Properties predicted by machine learning (not simulated directly).

a-Lu0.6La0.4O1.5–ML tungsten diselenide interface by ML-r2SCAN with hybrid band edges (remark: a learned potential made the glass; this method failed a lab check) => conduction-edge offset (insulator relative to the semiconductor) 2.91 eV
a-Ga0.9Ba0.1O1.45–gallium nitride interface by ML-r2SCAN with hybrid band edges (remark: a learned potential made the glass; this method failed a lab check) => conduction-edge offset (insulator relative to the semiconductor) 0.61 eV
a-Sc0.7Al0.3O0.91N0.39–ML tungsten diselenide interface by ML-r2SCAN with hybrid band edges (remark: a learned potential made the glass; this method failed a lab check) => conduction-edge offset (insulator relative to the semiconductor) 1.75 eV
a-Y0.7B0.3O0.6N0.6–gallium nitride interface by ML-r2SCAN with hybrid band edges (remark: a learned potential made the glass; this method failed a lab check) => conduction-edge offset (insulator relative to the semiconductor) 1.18 eV
a-Ca0.7Sc0.3O1.15–gallium nitride interface by ML-r2SCAN with hybrid band edges (remark: a learned potential made the glass; this method failed a lab check) => conduction-edge offset (insulator relative to the semiconductor) 1.36 eV
a-Y0.9Si0.1O1.33N0.15–gallium nitride interface by ML-r2SCAN with hybrid band edges (remark: a learned potential made the glass; this method failed a lab check) => conduction-edge offset (insulator relative to the semiconductor) 1.56 eV
a-Sc0.9Hf0.1O1.55–gallium nitride interface by ML-r2SCAN with hybrid band edges (remark: a learned potential made the glass; this method failed a lab check) => conduction-edge offset (insulator relative to the semiconductor) 1.70 eV
a-Ca0.9Al0.1O1.05–4H-SiC interface by ML-r2SCAN with hybrid band edges (remark: a learned potential made the glass; this method failed a lab check) => conduction-edge offset (insulator relative to the semiconductor) -0.38 eV
a-La0.5Mg0.5O1.5Dy0.17–SiGe interface by ML-r2SCAN with hybrid band edges (remark: a learned potential made the glass; this method failed a lab check; 4f levels left out) => conduction-edge offset (insulator relative to the semiconductor) 2.16 eV
amorphous Hf2Nb2O9 on 4H-SiC by ML-r2SCAN with hybrid band edges (remark: a learned potential made the glass; this method failed a lab check) => conduction-edge offset (insulator relative to the semiconductor) 0.02 eV
amorphous Zr0.7Fe0.3O1.85 on GaN by ML-r2SCAN with hybrid band edges (remark: a learned potential made the glass; this method failed a lab check) => conduction-edge offset (insulator relative to the semiconductor) 1.20 eV
a-PO1.09N0.27–silicon interface by ML-r2SCAN with hybrid band edges (remark: a learned potential made the glass; this method failed a lab check) => conduction-edge offset (insulator relative to the semiconductor) 3.65 eV
amorphous Hf1O1.45N0.36 on monolayer WS2 by ML-r2SCAN with hybrid band edges (remark: a learned potential made the glass; this method failed a lab check) => conduction-edge offset (insulator relative to the semiconductor) 1.69 eV
a-Pr0.7B0.3O1.09N0.27–4H-SiC interface by ML-r2SCAN with hybrid band edges (remark: a learned potential made the glass; this method failed a lab check; 4f levels left out) => conduction-edge offset (insulator relative to the semiconductor) 0.29 eV
a-AlTaO4–InGaAs2 interface by ML-r2SCAN with hybrid band edges (remark: a learned potential made the glass; this method failed a lab check) => conduction-edge offset (insulator relative to the semiconductor) 2.54 eV
a-Sr0.7Si0.3O1.11N0.12–4H-SiC interface by ML-r2SCAN with hybrid band edges (remark: a learned potential made the glass; this method failed a lab check) => conduction-edge offset (insulator relative to the semiconductor) 0.39 eV
amorphous Al0.8Y0.2O1.29N0.14 on 4H-SiC by ML-r2SCAN with hybrid band edges (remark: a learned potential made the glass; this method failed a lab check) => conduction-edge offset (insulator relative to the semiconductor) 0.79 eV
a-Sc0.6Al0.4O1.5–ML tungsten disulfide interface by ML-r2SCAN with hybrid band edges (remark: a learned potential made the glass; this method failed a lab check) => conduction-edge offset (insulator relative to the semiconductor) 2.28 eV
a-SiO1.45N0.36–SiGe interface by ML-r2SCAN with hybrid band edges (remark: a learned potential made the glass; this method failed a lab check) => conduction-edge offset (insulator relative to the semiconductor) 3.24 eV
a-Be0.8Hf0.2O1.2–4H-SiC interface by ML-r2SCAN with hybrid band edges (remark: a learned potential made the glass; this method failed a lab check) => conduction-edge offset (insulator relative to the semiconductor) 1.60 eV
amorphous Ti0.6Zr0.4O2 on 4H-SiC by ML-r2SCAN with hybrid band edges (remark: a learned potential made the glass; this method failed a lab check) => conduction-edge offset (insulator relative to the semiconductor) -0.26 eV
amorphous In0.6Zn0.4O1.3 on GaSb by ML-r2SCAN with hybrid band edges (remark: a learned potential made the glass; this method failed a lab check) => conduction-edge offset (insulator relative to the semiconductor) -0.87 eV
a-Si0.8Sm0.2O1.9–gallium nitride interface by ML-r2SCAN with hybrid band edges (remark: a learned potential made the glass; this method failed a lab check; 4f levels left out) => conduction-edge offset (insulator relative to the semiconductor) 3.50 eV
a-TmO0.91N0.39–gallium nitride interface by ML-r2SCAN with hybrid band edges (remark: a learned potential made the glass; this method failed a lab check; 4f levels left out) => conduction-edge offset (insulator relative to the semiconductor) 0.89 eV